Estimates for ideal, clean interfaces

## RbLaO2(0001)/Si(100) junction
ML-estimated r²SCAN+rVV10 results
work of separation: 0.57 J m-2

## CoSi(100)/LaCu2(0001) junction
ML-estimated r²SCAN+rVV10 results
work of separation: 2.93 J m-2

## MgPd(100)/Ni3Ge(110) junction
ML-estimated r²SCAN+rVV10 results
work of separation: 3.35 J m-2

## monoclinic HfZrO4(102) [ferroelectric hafnia (210)]/hexagonal GaN(11-20) junction
ML-estimated r²SCAN+rVV10 results
work of separation: 1.64 J m-2

## SrBr2(100)/Ba2NF(0001) junction
ML-estimated r²SCAN+rVV10 results
work of separation: 0.76 J m-2

## CdO(100)/BaSnF6(01-12) junction
ML-estimated r²SCAN+rVV10 results
work of separation: 0.48 J m-2

## Cmcm TiSi2(001) on Cmcm Pd3Te2(010)
ML-estimated r²SCAN+rVV10 results
work of separation: 2.43 J m-2

## Ni2Si(001)/BaGeF6(01-12) junction
ML-estimated r²SCAN+rVV10 results
remark: this method failed a lab check: work of separation
work of separation: 0.79 J m-2

## Tc(0001)/rhombohedral CuAlO2(11-20) junction
ML-estimated r²SCAN+rVV10 results
remark: this method failed a lab check: work of separation
work of separation: 1.77 J m-2

## PtSi(100)/PdGe(011) junction
ML-estimated r²SCAN+rVV10 results
work of separation: 2.79 J m-2

## Na(110)/rhombohedral CuAlO2(01-12) junction
ML-estimated r²SCAN+rVV10 results
remark: this method failed a lab check: work of separation
work of separation: 0.7 J m-2

## Pd(001) in contact with Ni2Si(100) (Co2Si type)
ML-estimated r²SCAN+rVV10 results
remark: this method has passed no lab check, and failed one on pairs that react
work of separation: 3.82 J m-2